Machine-learning estimates, not calculations

{"formula": "baddeleyite-type hafnium oxide", "case": "complex of Ti replacing Hf and a Hf-on-O antisite defect", "xc": "ML-HSE", "remark": "shallow levels aren't counted", "(+/2+) CTL above the VBM [eV]": 3.58}
{"formula": "c-silicon", "case": "complex of a native Si interstitial and a Fe interstitial", "xc": "ML-HSE", "complex binding energy for (Fe_i–Si_i)^{+} from Fe_i^{+} + Si_i^{0} (positive = bound) [eV]": 1.25}
{"formula": "4H-silicon carbide", "case": "complex of a N interstitial and Ga replacing Si", "xc": "ML-predicted HSE", "remark": "shallow levels aren't counted", "(2-/-) CTL above the VBM [eV]": 2.67}
{"formula": "α-alumina", "case": "complex of Nb replacing Al and La replacing Al", "xc": "estimated HSE", "remark": "shallow levels aren't counted", "acceptor ionization energy (-/0) [eV]": 6.92}